Surrogate-model predictions

When Pd in place of one Si atom beside Co replacing a Si atom in diamond cubic Si (space group Fd-3m) is calculated with ML-estimated HSE06 (remark: shallow levels aren't counted), the E_C − ε(0/-1) is 0.38 eV.

When Fe occupying one Ga site paired with interstitial Cr at nearest-neighbour distance in alpha-GaN is calculated with surrogate HSE06 (remark: shallow levels aren't counted), the transition level below conduction band (+2/+1) is 2 eV.